# A fitted model's guesses for known or invented materials (not simulated directly)

crystal; space group; system; functional; remark; result
ReSe2F12; Fdd2; -; ML-r2SCAN+rVV10; -; electron effective mass m* 29 m0
junction between AlAs and In0.5Al0.3125Ga0.1875As0.8125P0.1875, coherently strained to (001)-oriented InP; -; -; ML-HSE06+SOC; this method failed a lab check; CBM of In0.5Al0.3125Ga0.1875As0.8125P0.1875 relative to AlAs -0.23 eV
amorphous Ta47Mg29Hf24 oxide; -; -; ML-r²SCAN; a learned potential made the glass; static dielectric constant ε0 17.0
Nb2TiC (100); #65; -; an ML model of the study of adsorption in HSE06+D4 (starting from r2SCAN's structures); -; E_ads(O) from HSE06+D4 -3.28 eV
BaO-terminated BaZrO3 (001) with a Mo (110) overlayer; -; -; ML-r2SCAN+rVV10 with HSE06 band edges; -; φBn 1.01 eV
ZnCo3Mg2; #12; -; ML-r²SCAN; -; ΔEf 0.00 eV atom⁻¹
a-Ge28Se40Si7Te25; -; -; ML-r2SCAN+D3; a learned potential made the glass; formation energy per atom -0.12 eV atom⁻¹
tetragonal BaWO4 (001) with a PbFCl-type BaHCl (101) overlayer; -; -; ML-r2SCAN+rVV10 with HSE06 band edges; -; VBM of BaHCl relative to BaWO4 1.98 eV
tetragonal AlGaAs2 (001) [zincblende (100)] deposited on hexagonal BaAgSb (0001), coincidence cell 2; -; -; ML-r2SCAN+rVV10; this method failed a lab check; interface separation energy 0.86 J/m^2
amorphous Hf52Zr32Y11Ge5 oxide; -; -; ML-r2SCAN+rVV10; a learned potential made the glass; Young's modulus 139 GPa
Ag; -; dilute Ru dopant; ML-r²SCAN; -; solution energy relative to the elemental solute 2.03 eV
Mg4Cu4Te4Se3; P1; -; ML-r²SCAN; -; G 15.2 GPa
junction between Ge and In0.3125Al0.6875As0.6875P0.3125, coherently strained to (001)-oriented In0.25Al0.75P; -; -; ML-HSE06+SOC; this method failed a lab check; CBM of In0.3125Al0.6875As0.6875P0.3125 relative to Ge -0.11 eV
RhGe on AlP(110); -; -; ML-r²SCAN; -; interface energy 0.97 J/m^2
a-Hf0.81La0.11B0.08O1.905; -; -; ML-r2SCAN with HSE06's shift; "a learned potential made the glass; this method failed a lab check"; estimated optical band gap (Tauc) 5.55 eV
a-Si0.71Al0.29OxNy (N/(N+O) = 0.18); -; -; ML-r²SCAN; a learned potential made the glass; estimated bandgap energy with band tails included 3.97 eV
NiMnO4B; #115; -; ML-HSE06; -; ε∞ 4.53
SbSr deposited on Al2O3; -; -; ML-r²SCAN; "a learned potential made the glass; this method failed a lab check"; effective work function of the metal on the dielectric 3.49 eV
Ni4SF6; #2; -; ML-r2SCAN+U; -; estimated band gap 2.58 eV
RuAl4CP; #74; -; ML-r²SCAN; -; estimated band gap 0.00 eV
RbCrSnSe4; Pm; -; ML-r2SCAN+rVV10; -; electron effective mass m* 0.53 m0
GaAlNiF6; #149; T/K = 300; ML-r2SCAN+U; -; lattice thermal conductivity κl in the absence of isotopic disorder 1.62 W/(m K)
junction between InxGa1−xAs (x = 0.3125) and Al0.0625Ga0.9375As0.1875Sb0.8125, coherently strained to (001)-oriented InP; -; -; ML-HSE06+SOC; this method failed a lab check; CBM of Al0.0625Ga0.9375As0.1875Sb0.8125 relative to In0.3125Ga0.6875As 0.71 eV
TlMn2As2 (101); #139; -; an ML model of the study of adsorption in HSE06 (starting from r2SCAN's structures); -; E_ads(N) from HSE06 1.07 eV
Tm2Ni12P7; P-6; -; ML-HSE06; 4f levels left out; estimated band gap 0.00 eV
NiI2 bilayer; -; -; ML-r2SCAN+rVV10; this method failed a lab check; separation work 0.228 J/m^2
Mg5TaC6 (20-1); #12; -; ML-r²SCAN; -; WF 3.48 eV
Cr2TiGe6; #21; -; ML-r²SCAN; -; estimated band gap 0.00 eV
C6H3Ag2ClO4S; #2; -; ML-r2SCAN+rVV10, averaged at 300 K; -; avg. mh* 3.8 m0
PdYP (11-20); #194; -; ML-r²SCAN; -; WF 3.74 eV
Bi2CaSiO6 (320); #2; -; ML-r²SCAN; -; E_vac − E_VBM 5.66 eV
junction between LaxBi1−xInO3 (x = 0.5) and PbHfO3, coherently strained to (001)-oriented LaIn0.5Lu0.5O3; -; -; an ML model of a dielectric-dependent hybrid+SOC; this method failed a lab check; VBM of La0.5Bi0.5InO3 relative to PbHfO3 -0.21 eV